Machine-learning estimates, not calculations

cubic Cu3Au(100)/cubic gallium phosphide (100) was studied in ML-estimated r2SCAN+rVV10 (remark: this method failed a lab check: work of separation), where its work of separation equals 2.68 J/m².
Within ML-estimated r2SCAN+rVV10, Fm-3m NiSi2(111) on I4/mcm Hf2Si(001) is found to have a work of separation of 3.76 J/m².
Within ML-estimated r2SCAN+rVV10, P-6m2 TaN(10-11) on Pm-3m MgPd(111) is found to have a work of separation of 3.36 J/m².
orthorhombic ZrPtGe(001)/cubic rubidium hexachloroplatinate (111) was studied in ML-estimated r2SCAN+rVV10 (remark: this method failed a lab check: work of separation), where its work of separation equals 0.93 J/m².
P63/mmc Ru(0001) on R-3m HgIn(10-14) was studied in ML-estimated r2SCAN+rVV10, where its work of separation equals 2.61 J/m².
Within ML-estimated r2SCAN+rVV10, palladium(111) deposited on rock salt-type zirconium carbide (110) (remark: this method has passed no lab check, and failed one on pairs that react) is found to have a work of separation of 4.5 J/m².
Within ML-estimated r2SCAN+rVV10, Fd-3m ZnAl2S4(100) on I4/mmm Ba2ZrS4(001) is found to have a work of separation of 0.66 J/m².
Pt(111) on B-ended ScB2(0001) (aluminium diboride structure) was studied in ML-estimated r2SCAN+rVV10 (remark: this method has passed no lab check, and failed one on pairs that react), where its work of separation equals 4.76 J/m².
orthorhombic FeAl3Si2(001)/tetragonal silver gallium sulfide (101) was studied in ML-estimated r2SCAN+rVV10 (remark: this method failed a lab check: work of separation), where its work of separation equals 1.78 J/m².
Within ML-estimated r2SCAN+rVV10, tetragonal Cu2ZnSiTe4(110)/silicon carbide (110) (F-43m) is found to have a work of separation of 1.06 J/m².
Pm-3m SrMnO3(100) on P4/nmm WO3(001) was studied in ML-estimated r2SCAN+rVV10, where its work of separation equals 1 J/m².
orthorhombic Cu3Sn(001)/D03 LaMg3(100) was studied in ML-estimated r2SCAN+rVV10, where its work of separation equals 2.05 J/m².